Calculated results with some random noise added

With approximate HSE06, we obtain for the O-Si pair (O_{N}–Si_{Al}) in 2H-AlN a (0/+2) defect level above the top of the valence band of 3.57 eV.